# Properties predicted by machine learning

Task: estimate the ML-DFT-r2SCAN result for AgIrRhTa (#31).
Answer: elastic constant (C33) 353 GPa

Q: What does ML-DFT-r2SCAN give for Zn₅Tb₄Ge₆ (#36)?
A: The elastic constant (C33) is 153 GPa.

Q: What does ML-DFT-r2SCAN give for Al₈Pt₃Sc₃ (#12)?
A: The elastic constant (C33) is 191 GPa.

Task: estimate the ML-DFT-r2SCAN result for Sb₃GaPbS₂ (#166).
Answer: elastic constant (C33) 55 GPa

Q: What does ML-DFT-r2SCAN give for La3IrIn3Sn2 (P-62m)?
A: The elastic constant (C33) is 135 GPa.

Task: estimate the ML-DFT-r2SCAN result for AgRh₃Mg₄ (#139).
Answer: elastic constant (C33) 160 GPa

Q: What does ML-DFT-r2SCAN give for Y3Cu4Ga2 (C2/m)?
A: The elastic constant (C33) is 124 GPa.

Q: What does ML-DFT-r2SCAN give for YGa2O6 (P321)?
A: The elastic constant (C33) is 203 GPa.